# ML estimates for possibly hypothetical materials (not first-principles results)

ML-r²SCAN+rVV10 with HSE06 band edges run on zirconium disilicide (010)/CaAgAs(10-10) (remark: this method failed a lab check) finished: electron barrier = 0.03 eV